Machine-learning estimates, not calculations

Formula  Symmetry  Case  Functional  Remark  Result
CdTe  F-43m  interstitial zirconium diffusion, zinc-blende, charge +2  surrogate r2SCAN  -  rate-limiting migration barrier 1.05 eV
BN  F-43m  F_N substitution next to I at a N site  ML-HSE06  -  binding energy (attraction positive) for F_N(-1) + I_N(0) → F_N–I_N(-1) 2.9 eV
zinc-blende GaAs  F-43m  substitutional W on the Ga site directly beside a single W atom replacing Ga  ML-estimated HSE06  -  neutral complex dissociation energy 0.64 eV
alpha-quartz SiO2  -  substitutional S on the O site next to a single Sc atom replacing Si  ML-predicted HSE06  -  binding energy (positive if they attract) (S_O(+2) + Sc_Si(+1) + h⁺ → S_O–Sc_Si(+4)) 4.94 eV
La2O3  P-3m1  vacancy-mediated Te diffusion, hexagonal, on O's site, paired with a vacancy of O, charge +2  ML-HSE06  -  energy barrier for diffusion (excluding formation) 2.33 eV
monoclinic Ga2O3  -  cobalt interstitial paired with a Li_i interstitial  estimated HSE06  -  fixed-charge binding energy (q = +3) -0.68 eV
bulk 2H-MoS2  -  Hf on Mo's site next to Li on Mo's site  ML-estimated HSE06  -  binding energy at E_F = the valence band's top 0.91 eV
3C-SiC  -  nearest-neighbour pair of Ni on the C sublattice and a single Be atom replacing Si  ML-estimated HSE06  shallow levels aren't counted  CBM-referenced depth of ε(+1/0) 1.54 eV
rhombohedral LaAlO3  -  complex of Sc in place of one La atom and Sr on the La site  ML-HSE06  -  defect-pair binding energy for Sc_La(0) + Sr_La(-1) → Sc_La–Sr_La(-1) 0.05 eV
zircon-type ZrSiO4  -  Be on Si's site next to Y on Zr's site  ML-predicted HSE06  shallow levels aren't counted  thermodynamic -2/-3 level above the valence band 2.14 eV
ferroelectric orthorhombic HfO2  -  single Te atom replacing O immediately neighbouring the K-on-Hf substitution  ML-predicted HSE06  -  fixed-charge binding energy (q = +1) 3.57 eV
tetragonal rutile SnO2  -  As_Sn-Cd_Sn pair  ML-predicted HSE06  -  binding energy (positive if they attract) (Fermi level at the valence band's top) 0.2 eV
wurtzite GaN  -  Al on Ga's site next to interstitial Cu  ML-HSE06  shallow levels aren't counted  transition level above valence band (+1/-1) 3.13 eV
silicon  -  interstitial K and S occupying one Si site on neighbouring sites  surrogate HSE06  -  fixed-charge binding energy for S_Si(0) + K_i(+1) → S_Si–K_i(+1) 0.72 eV
ZrO2  P21/c  interstitial Ge atoms with charge +2, monoclinic  estimated HSE06  -  migration barrier 2.89 eV
Si3N4  -  interstitially diffusing Ag with charge +2, β-phase  ML-predicted HSE06  -  migration barrier 0.2 eV
In0.5Ga0.5As, with In and Ga in alternate (001) planes (the real alloy is mostly random)  -  one Te atom in place of a host As atom adjacent to substitutional Zr on the In site  estimated HSE06  -  binding energy for all-neutral constituents -0.35 eV
HfZrO4  Pc  rhenium replacing a hafnium atom next to the oxygen vacancy, an ordered alloy  ML-HSE06  shallow levels aren't counted  transition level above valence band (+5/+4) 2.17 eV
bixbyite In2O3  -  substitutional Sb on the In site immediately neighbouring substitutional C on the O site  ML-HSE06  -  binding energy, neutral complex from neutral partners 1.06 eV
wurtzite ZnO  -  Ti at a site normally held by Zn directly beside Al at a site normally held by Zn  surrogate HSE06  shallow levels aren't counted  transition level above valence band (+3/+2) 1.89 eV
zinc-blende InP  -  As_In-As_In complex  estimated HSE06  -  pair binding energy (As_In(0) + As_In(+1) → As_In–As_In(+1)) 0.36 eV
zinc-blende AlAs  -  N on As's site next to Sr on Al's site  ML-HSE06  -  pair binding energy for a Fermi level at the conduction band's bottom 0.95 eV
wurtzite AlN  P63mc  Fe at a site normally held by Al in the first coordination shell of a single W atom replacing Al  ML-estimated HSE06  -  energy gain upon Fe_Al(0) + W_Al(+3) → Fe_Al–W_Al(+3) -0.13 eV
quartz-type GeO2  -  zinc substituting for germanium beside phosphorus at a germanium site  ML-HSE06  -  binding energy of the complex formed via P_Ge(+1) + Zn_Ge(0) → P_Ge–Zn_Ge(+1) 0.71 eV
CaF2  -  Ge_int carrying total charge +4, fluorite-type  ML-r2SCAN  -  migration barrier 2.33 eV
zinc-blende SiGe  -  interstitial Mn beside interstitial Ge, an ordered alloy  surrogate HSE06  shallow levels aren't counted  transition level above valence band (+2/+1) 0.05 eV
θ-Al2O3  -  Cu on Al's site next to interstitial H  surrogate HSE06  shallow levels aren't counted  ε(-1/-3) measured down from the conduction band edge 0.81 eV
diamond-cubic Ge  -  Bi_Ge substitution paired with a Sr atom occupying a Ge site  ML-HSE06  -  binding energy associated with Bi_Ge(+1) + Sr_Ge(0) → Bi_Ge–Sr_Ge(+1) 0.54 eV
tetragonal SrTiO3  -  interstitial H beside an Al atom occupying a Sr site  ML-HSE06  shallow levels aren't counted  transition level below conduction band (+2/+1) 0.01 eV
bulk 2H-WSe2  -  Ta in place of one W atom paired with a Ti_W substitution  surrogate HSE06  -  binding energy of the neutral pair 0.09 eV